Machine-learning estimates, not calculations

| Compound | Method | Remark | Result |
|---|---|---|---|
| TaN (11-20) (P-6m2) covered by hexagonal Nb5N6 (0001) | ML-estimated r2SCAN+rVV10 | - | work of interfacial separation 2.2 J/m² |
| cubic SrS (100) covered by tetragonal GeO2 (101) | ML-estimated r2SCAN+rVV10 | - | work of interfacial separation 1 J/m² |
| R-3c Al6Ge5(10-11) on Pnma SrZnO2(100) | ML-estimated r2SCAN+rVV10 | - | work of interfacial separation 1.19 J/m² |
| cubic Si (100) covered by tetragonal FeNi (100) | ML-estimated r2SCAN+rVV10 | this method failed a lab check: work of separation | work of interfacial separation 3.68 J/m² |
| orthorhombic Nb2C (011) covered by orthorhombic Cu2SnTe3 (010) | ML-estimated r2SCAN+rVV10 | - | work of interfacial separation 1.88 J/m² |
| cementite-type Cr3C (001) covered by tetragonal Nb5Se4 (100) | ML-estimated r2SCAN+rVV10 | - | work of interfacial separation 2.17 J/m² |
| cubic CsPbF3 (100) covered by rhombohedral BaSiF6 (10-10) | ML-estimated r2SCAN+rVV10 | - | work of interfacial separation 0.38 J/m² |
| Zr (0001) on top of Sn-ended SrSnO3 (010) (orthorhombic perovskite structure) | ML-estimated r2SCAN+rVV10 | this method failed a lab check: a work of adhesion's change between two substrates | work of separation (WoS) 5.32 J/m² |
| Pt (001) on top of Zr-ended CaZrO3 (010) (orthorhombic perovskite structure) | ML-estimated r2SCAN+rVV10 | this method failed a lab check: a work of adhesion's change between two substrates | work of separation (WoS) 1.85 J/m² |
| rhombohedral NaN3 (11-20) covered by hexagonal Tc (0001) | ML-estimated r2SCAN+rVV10 | this method failed a lab check: work of separation | work of interfacial separation 0.66 J/m² |
| rhombohedral NiTiO3 (0001) covered by hexagonal WSe2 (0001) | ML-estimated r2SCAN+rVV10 | - | work of interfacial separation 0.61 J/m² |
| cubic PbTiO3 (110) covered by orthorhombic LaGaO3 (001) | ML-estimated r2SCAN+rVV10 | - | work of interfacial separation 2.86 J/m² |
| tetragonal ScVO4 (110) covered by cubic RhSi (100) | ML-estimated r2SCAN+rVV10 | this method failed a lab check: work of separation | work of interfacial separation 0.79 J/m² |
| cubic perovskite RbCaF3 (110) covered by cubic TiC (100) | ML-estimated r2SCAN+rVV10 | this method failed a lab check: work of separation | work of interfacial separation 0.66 J/m² |
| NaCl-type PaAs (100) covered by bct In (101) | ML-estimated r2SCAN+rVV10 | - | work of interfacial separation 1.24 J/m² |
| Pnma LaYO3(001) on Pm-3m SrZrO3(110) | ML-estimated r2SCAN+rVV10 | - | work of interfacial separation 2.74 J/m² |